# Approximate values from a learned model

We ran ML-r²SCAN+rVV10 on the (110) facet of MgGa₂Cl₄ (P2₁/c) and found that its surface formation energy is 0.19 J/m2.
When EuGa4 (I4/mmm) is calculated with ML-DFT-r2SCAN, the plasma energy ħω_p is 4.22 eV.
We ran ML-r²SCAN+U on VSbF₅ (P2₁) (calculated at 300 K) and found that its isotope-pure lattice thermal conductivity (LTC) is 1.40 W/(m·K).
We ran ML-DFT-r2SCAN on a dilute Ru solute in Zn (Pm-3n) and found that its heat of solution with respect to the pure elemental solute is -0.25 eV.
We ran ML-DFT-r2SCAN on Ba2SrNbSnAsO8 (P-1) and found that its hole eff. mass is 0.99 mₑ.
When amorphous Zn62In27W11 oxide is calculated with ML-r²SCAN with HSE06's shift (remark: a learned potential made the glass; this method failed a lab check), the estimated band gap energy by the Tauc method is 2.81 eV.
When Fm-3m PbSe(110) on P63/mmc BN(0001) is calculated with ML-r²SCAN+rVV10 (remark: this method failed a lab check), the ideal work of separation is 0.30 J/m2.
We ran ML-r²SCAN+rVV10 on glassy B₅₅C₂₇N₁₈ (2.168 g/cm3) (remark: a learned potential made the glass) and found that its Young's modulus is 229 GPa.
When MgSb2F12 (P-1) is calculated with ML-r²SCAN+rVV10, the K0 is 27.0 GPa.
We ran ML-r²SCAN+rVV10 on the (01-12) facet of Sr₂PaGaRu₂Cl₁₇ (R-3) and found that its IP is 6.23 eV.
When glassy Se₃₁Te₆₉ is calculated with ML-r²SCAN+rVV10 (remark: a learned potential made the glass), the volumetric mass density is 5.42 g/cm3.
When the a-SiO₂/a-HfO₂ heterostructure with a ternary oxide interlayer of 75 cation% Tb and 25 cation% B is calculated with ML-DFT-r2SCAN (remark: a learned potential made the glass; this method failed a lab check; the HfO2 is largely crystalline), the ΔVT is -0.330 V.
We ran ML-DFT-HSE06 on a N substitutional on Te (N(Te)) in Ag₂SnTe₂S (Cmc2₁) (remark: further charges may be stable) and found that its trap level Et − Ev (−1/0) is 0.11 eV.
When a neutral C vacancy defect (Vac(C)) in Rh₅C₂Sb (I4/mcm) (C-rich regime) is calculated with ML-DFT-r2SCAN, the formation enthalpy is -0.46 eV.
We ran ML-DFT-r2SCAN on KBeSb (F-43m) and found that its r2SCAN-calculated ε_inf is 7.55.
We ran ML-DFT-r2SCAN on the (11-20) facet of BaIn₂Pb₂As₂ (R-3) and found that its surface formation energy is 0.43 J/m2.
We ran ML-r²SCAN with HSE06 band edges on YIr₂ on a BAs (001) substrate (remark: this method failed a lab check) and found that its Schottky barrier height for electrons is 1.18 eV.
We ran ML-r²SCAN+rVV10 with HSE06 band edges on Cmc2₁ Ge₂ON₂ (110) on a Pnma Bi₂S₃ (100) substrate and found that its valence band step from Bi₂S₃ to Ge₂ON₂ is -0.94 eV.
We ran ML-r²SCAN+rVV10 on P-3m1 NiTe₂ (0001) deposited on I4/mmm BaO₂ (110), coincidence cell 3 (remark: this method failed a lab check) and found that its ideal work of separation is 0.43 J/m2.
We ran ML-r²SCAN+rVV10 on amorphous Sc97Al3 oxynitride with 50% N (remark: a learned potential made the glass) and found that its volumetric mass density is 3.79 g/cm3.
When Mg5Au2In4 (Pbam) is calculated with ML-DFT-r2SCAN, the estimated band gap Eg is 0.00 eV.
We ran ML-r²SCAN+rVV10 with HSE06 band edges on Fd-3m YPt2(100) on P-43m Cu3NbSe4(110), fit 2 (remark: this method failed a lab check) and found that its Schottky barrier height for electrons is 0.75 eV.
We ran ML-DFT-r2SCAN on amorphous Sn64B36 oxide (remark: a learned potential made the glass) and found that its low-frequency dielectric constant is 11.3.
We ran ML-r²SCAN with HSE06 band edges on a Na substitutional on Cd (Na(Cd)) in CdGeAsP (Cc) (at the defect's most favorable μ limit) (remark: further charges may be stable) and found that its defect formation energy with EF halfway between the VBM and CBM is 1.03 eV.
We ran ML-DFT-HSE06 on the (20-1) surface of Ca2Hf3S8 (C2/m) (from the bulk band edges) and found that its IP is 6.16 eV.
We ran ML-HSE06 + SOC on the junction between AlP and Al₀.₃₇₅Ga₀.₆₂₅As₀.₅₆₂₅P₀.₄₃₇₅ on a (110) GaAs substrate (remark: this method failed a lab check) and found that its valence band step from Al₀.₃₇₅Ga₀.₆₂₅As₀.₅₆₂₅P₀.₄₃₇₅ to AlP is -0.58 eV.
When RbTl₃Mn₂F₁₂ (P-4m2) is calculated with ML-r²SCAN+U, the formation energy per atom is -2.55 eV/atom.
When bilayer ZnTeO3(H2O) is calculated with ML-r²SCAN+rVV10 (remark: this method failed a lab check), the W_sep is 0.382 J/m2.
We ran ML-DFT-r2SCAN on ScIr₂Ga₇ (P-31m) and found that its K0 is 117 GPa.
We ran ML-r²SCAN+D4 on the (11-20) facet of Na₂LiScCl₆ (R3) and found that its IP is 7.84 eV.
We ran ML-DFT-r2SCAN on SrNbF₇ (P-1) and found that its static k value is 9.6.
When the (210) facet of BaSO4-type NaBH₄ is calculated with ML-DFT-r2SCAN, the IP is 7.74 eV.